Estimated by a model fitted to DFT

With estimated HSE06, we obtain for Ta on Hf's site next to Ti on Hf's site in polar orthorhombic HfO2 a binding energy (positive if they attract) (Fermi level at the host's own trapped hole's level) of -0.09 eV. Calculations on a nearest-neighbor pair of a Zn atom occupying a Zr site and Mg substituting for Zr in baddeleyite (ZrO2) with surrogate HSE06 yield a E_B (neutral) of 1.12 eV. With ML-estimated HSE06, we obtain for P on Si's site next to interstitial Li in diamond cubic Si (space group Fd-3m) a binding energy (positive if they attract) (P_Si(+1) + Li_i(+1) → P_Si–Li_i(+2)) of -0.55 eV. With estimated HSE06, we obtain for a nearest-neighbor pair of a Li_Al substitution and a Fe_Al substitution in wurtzite AlN a defect-pair binding energy for Fe_Al(0) + Li_Al(-1) → Fe_Al–Li_Al(-1) of 0.36 eV. Calculations on C substituting for As paired with Li replacing a Ga atom in zinc-blende GaAs (space group F-43m) with surrogate HSE06 yield a pair binding energy (C_As(-1) + Li_Ga(-1) → C_As–Li_Ga(-2)) of -0.14 eV.